Q: What does ML-r2SCAN+U give for La4Cr5Ba4O22 (space group C2/m) (remark: without LO-TO splitting)?
A: The maximum zone-center phonon frequency (no LO-TO splitting) is 894 cm^-1.

Task: estimate the ML-r2SCAN+rVV10 result for AuLa8Cs7S16 (space group No. 2) (remark: without LO-TO splitting).
Answer: maximum zone-center phonon frequency (no LO-TO splitting) 286 cm^-1

Task: estimate the ML-r²SCAN result for Ac3O4At (space group P4/mmm) (remark: without LO-TO splitting).
Answer: maximum zone-center phonon frequency (no LO-TO splitting) 488 cm^-1

Q: What does ML-r²SCAN give for MoSrO4 (space group No. 76) (remark: without LO-TO splitting)?
A: The maximum zone-center phonon frequency (no LO-TO splitting) is 935 cm^-1.

Task: estimate the ML-PBEsol+U result for Al2Zn3Mo3O14 (space group P4/n) (remark: without LO-TO splitting).
Answer: maximum zone-center phonon frequency (no LO-TO splitting) 917 cm^-1

Q: What does ML-r²SCAN give for LuSO4Cl (space group No. 14) (remark: without LO-TO splitting)?
A: The maximum zone-center phonon frequency (no LO-TO splitting) is 1266 cm^-1.

Q: What does ML-r2SCAN+U give for CaB2TeO6 (space group R-3) (remark: without LO-TO splitting)?
A: The maximum zone-center phonon frequency (no LO-TO splitting) is 1256 cm^-1.

Task: estimate the ML-r2SCAN+rVV10 result for C14H8CuF4N4O4 (space group No. 2) (remark: without LO-TO splitting).
Answer: maximum zone-center phonon frequency (no LO-TO splitting) 3329 cm^-1

Q: What does ML-r²SCAN give for Ni3Na2Ge4 (space group No. 164) (remark: without LO-TO splitting)?
A: The maximum zone-center phonon frequency (no LO-TO splitting) is 293 cm^-1.

Task: estimate the ML-r²SCAN result for Pt7BiGa7Lu7Na5O40 (space group No. 15) (remark: without LO-TO splitting).
Answer: maximum zone-center phonon frequency (no LO-TO splitting) 726 cm^-1

Q: What does ML-r²SCAN give for PdFe3 (space group No. 160) (remark: without LO-TO splitting)?
A: The maximum zone-center phonon frequency (no LO-TO splitting) is 287 cm^-1.

Q: What does ML-r²SCAN give for La4Al3SbRu3 (space group No. 11) (remark: without LO-TO splitting)?
A: The maximum zone-center phonon frequency (no LO-TO splitting) is 321 cm^-1.

Task: estimate the ML-r2SCAN+U result for Cr3Ba2O8 (space group No. 143) (remark: without LO-TO splitting).
Answer: maximum zone-center phonon frequency (no LO-TO splitting) 753 cm^-1

Q: What does ML-r2SCAN+rVV10 give for AgTl3Sc4Se8 (space group No. 10) (remark: without LO-TO splitting)?
A: The maximum zone-center phonon frequency (no LO-TO splitting) is 270 cm^-1.

Task: estimate the ML-r2SCAN+U result for NiMg2CuO4 (space group No. 140) (remark: without LO-TO splitting).
Answer: maximum zone-center phonon frequency (no LO-TO splitting) 593 cm^-1

Q: What does ML-r2SCAN+rVV10 give for BaSb2S4 (space group P21/c) (remark: without LO-TO splitting)?
A: The maximum zone-center phonon frequency (no LO-TO splitting) is 355 cm^-1.

Q: What does ML-r²SCAN give for GaVNbZr5B4C (space group No. 164) (remark: without LO-TO splitting)?
A: The maximum zone-center phonon frequency (no LO-TO splitting) is 684 cm^-1.

Task: estimate the ML-r²SCAN result for Cd7SnP16 (space group P1) (remark: without LO-TO splitting).
Answer: maximum zone-center phonon frequency (no LO-TO splitting) 463 cm^-1

Task: estimate the ML-r2SCAN+rVV10 result for K3Ge4Te6Ir2 (space group No. 7) (remark: without LO-TO splitting).
Answer: maximum zone-center phonon frequency (no LO-TO splitting) 251 cm^-1

Task: estimate the ML-r2SCANh result for Cd3SiO5 (space group No. 132) (remark: without LO-TO splitting).
Answer: maximum zone-center phonon frequency (no LO-TO splitting) 963 cm^-1

Task: estimate the ML-r²SCAN result for Sr3La7Ga6SbAs11 (space group Cmcm) (remark: without LO-TO splitting).
Answer: maximum zone-center phonon frequency (no LO-TO splitting) 238 cm^-1

Task: estimate the ML-r²SCAN result for AgAl2O2(AsO4) (space group C2/c) (remark: without LO-TO splitting).
Answer: maximum zone-center phonon frequency (no LO-TO splitting) 982 cm^-1

Q: What does ML-r2SCAN+U+rVV10 give for MnKCl3 (space group No. 60) (remark: without LO-TO splitting)?
A: The maximum zone-center phonon frequency (no LO-TO splitting) is 284 cm^-1.

Q: What does ML-r2SCAN+rVV10 give for Mo2IrTe6 (space group No. 156) (remark: without LO-TO splitting)?
A: The maximum zone-center phonon frequency (no LO-TO splitting) is 275 cm^-1.

Q: What does ML-r2SCAN+rVV10 give for NdAcS3 (space group No. 1) (remark: without LO-TO splitting)?
A: The maximum zone-center phonon frequency (no LO-TO splitting) is 305 cm^-1.

Task: estimate the ML-r²SCAN result for OsCaO4 (space group No. 60) (remark: without LO-TO splitting).
Answer: maximum zone-center phonon frequency (no LO-TO splitting) 838 cm^-1

Q: What does ML-r²SCAN give for HfRaTeO6 (space group No. 163) (remark: without LO-TO splitting)?
A: The maximum zone-center phonon frequency (no LO-TO splitting) is 697 cm^-1.

Task: estimate the ML-PBEsol+U result for NaLaHf2O6 (space group Pmn21) (remark: without LO-TO splitting).
Answer: maximum zone-center phonon frequency (no LO-TO splitting) 784 cm^-1

Task: estimate the ML-r2SCAN+rVV10 result for HfBa3S5 (space group No. 140) (remark: without LO-TO splitting).
Answer: maximum zone-center phonon frequency (no LO-TO splitting) 427 cm^-1

Q: What does ML-HSE give for Mg30CdCoO32 (space group P4/mmm) (remark: without LO-TO splitting)?
A: The maximum zone-center phonon frequency (no LO-TO splitting) is 643 cm^-1.

Task: estimate the ML-r²SCAN result for Ba4AsO2 (space group No. 166) (remark: without LO-TO splitting).
Answer: maximum zone-center phonon frequency (no LO-TO splitting) 297 cm^-1

Task: estimate the ML-r2SCAN+rVV10 result for Sb4O5F2 (space group No. 14) (remark: without LO-TO splitting).
Answer: maximum zone-center phonon frequency (no LO-TO splitting) 799 cm^-1